Estimated by a model fitted to DFT

Compound & Theory & Remark & W$_{sep}$ [J/m2] \\
\hline
La(001) on YTaO4(010) (M′-fergusonite structure) & ML-r2SCAN+rVV10 & this method failed a lab check: a work of adhesion's change between two substrates & 1.2 \\
B2 NdCd (100) on trigonal Ta$_{2}$C (10-10) & ML-r2SCAN+rVV10 & - & 3.8 \\
tetragonal BaZrN$_{2}$ (001) on orthorhombic PtGeSe (010) & ML-r2SCAN+rVV10 & - & 0.7 \\
Pm-3m SrTl(100) on Cmcm ScGe(001) & ML-r2SCAN+rVV10 & - & 1.4 \\
α-Ta (110) on SiO$_{2}$ (101) (P4$_{1}$2$_{1}$2) & ML-r2SCAN+rVV10 & this method failed a lab check: work of separation & 2.7 \\
face-centered cubic Rh (110) on hexagonal KSnAs (10-10) & ML-r2SCAN+rVV10 & this method failed a lab check: work of separation & 2.4 \\
orthorhombic FeB (210) on TiSi$_{2}$ (010) (Cmcm) & ML-r2SCAN+rVV10 & - & 3.6 \\
trigonal Ta$_{2}$C (0001) on cubic Laves phase NdMg$_{2}$ (111) & ML-r2SCAN+rVV10 & - & 3.1 \\
monoclinic Nb$_{2}$Se (001) on MAX-phase Ti$_{2}$GaN (10-11) & ML-r2SCAN+rVV10 & - & 1.6 \\
cubic Ag$_{2}$O (110) on chalcopyrite AgAlTe$_{2}$ (101) & ML-r2SCAN+rVV10 & - & 1.2 \\
bct In (001) on face-centered cubic Au (111) & ML-r2SCAN+rVV10 & - & 1.8 \\
Cd (0001) bonded to scheelite-type SrMoO$_{4}$ (112) & ML-r2SCAN+rVV10 & this method failed a lab check: a work of adhesion's change between two substrates & 0.4 \\
cubic ScSe (100) on cubic Laves phase NdMg$_{2}$ (100) & ML-r2SCAN+rVV10 & - & 1.2 \\
rhombohedral Bi$_{4}$Se$_{3}$ (0001) on cubic BaF$_{2}$ (110) & ML-r2SCAN+rVV10 & this method failed a lab check: work of separation & 0.2 \\
tetragonal TaO$_{2}$ (100) on cubic SrHg (100) & ML-r2SCAN+rVV10 & - & 1.7 \\
tetragonal InGaAs$_{2}$ (001) [zincblende (100)] on cubic BaSnO$_{3}$ (100) & ML-r2SCAN+rVV10 & - & 1.5 \\
cubic FeRh (110) on orthorhombic Ag$_{2}$SeO$_{4}$ (011) & ML-r2SCAN+rVV10 & this method failed a lab check: work of separation & 1.8 \\
Pm-3m TiRu(110) on Im-3 IrAs3(110) & ML-r2SCAN+rVV10 & this method failed a lab check: work of separation & 3.2 \\
full-Heusler Co$_{2}$FeAl (110) on tetragonal AgAlS$_{2}$ (103) & ML-r2SCAN+rVV10 & this method failed a lab check: work of separation & 1.8 \\
P-421c Pd4Se(001) on Fm-3m CdO(100) & ML-r2SCAN+rVV10 & this method failed a lab check: work of separation & 1.6 \\
P63/m Nb3Te4(10-10) on Pm-3m RuAl(111) & ML-r2SCAN+rVV10 & - & 3.4 \\
CaCu5-type ThIr$_{5}$ (0001) on rhombohedral Ti$_{8}$C$_{5}$ (0001) & ML-r2SCAN+rVV10 & - & 6.3 \\
TiAl3-type NbGa$_{3}$ (101) on face-centered cubic Ag (110) & ML-r2SCAN+rVV10 & - & 2.1 \\
orthorhombic ZrGe$_{2}$ (001) on cubic ScS (100) & ML-r2SCAN+rVV10 & - & 1.5 \\
Sn (100) bonded to BaO-terminated cubic perovskite-type BaTiO$_{3}$ (001) & ML-r2SCAN+rVV10 & this method failed a lab check: a work of adhesion's change between two substrates & 0.5 \\
L12 ThRh$_{3}$ (111) on trigonal PtSe$_{2}$ (0001) & ML-r2SCAN+rVV10 & - & 1.9 \\
NaCl-type HgPo (110) on tetragonal Cu$_{2}$ZnSiTe$_{4}$ (001) & ML-r2SCAN+rVV10 & this method failed a lab check: work of separation & 0.7 \\
NaCl-type LaBi (100) on cubic CsBr (110) & ML-r2SCAN+rVV10 & this method failed a lab check: work of separation & 0.3 \\
orthorhombic FeAl$_{3}$Si$_{2}$ (110) on tetragonal PdHg (110) & ML-r2SCAN+rVV10 & - & 2.2 \\
hexagonal Hf (0001) on cubic ZrMo$_{2}$ (100) & ML-r2SCAN+rVV10 & - & 4.2 \\
cubic Mo$_{3}$Si (100) on cubic SrCl$_{2}$ (110) & ML-r2SCAN+rVV10 & this method failed a lab check: work of separation & 0.9 \\
Tl (0001) bonded to N-terminated antiperovskite-type Ti$_{3}$AlN (111) & ML-r2SCAN+rVV10 & this method has passed no lab check, and failed one on pairs that react & 1.2 \\